Estimates from a network trained on simulations for possibly hypothetical materials (not simulated directly)

With ML-r²SCAN+rVV10, we obtain for Ba2OTe (P4/nmm) a Pugh's ductility index (B/G) of 2.39.